Neural-network predictions (not calculations):

Crystal; Space group; Method; Result
Ag2Sb3Te3Se2; I4/mmm; ML-r2SCAN+rVV10; reflectance at the dip 58.5 %
ScAgS2; P-421m; ML-r²SCAN; polaron binding energy for electrons 51 meV